At the ML-HSE06 with spin–orbit coupling level, InP<sub>0.3125</sub>As<sub>0.6875</sub>/In<sub>0.8125</sub>Al<sub>0.1875</sub>As<sub>0.8125</sub>Sb<sub>0.1875</sub> on a (001) InP substrate (remark: this method failed a lab check) shows a CBM of In<sub>0.8125</sub>Al<sub>0.1875</sub>As<sub>0.8125</sub>Sb<sub>0.1875</sub> relative to InAs<sub>0.6875</sub>P<sub>0.3125</sub> of 0.2 eV.

At the ML-r²SCAN level, GeNb<sub>3</sub>P<sub>6</sub> (P6<sub>3</sub>/mcm) shows an estimated electronic band gap of 0.0 eV.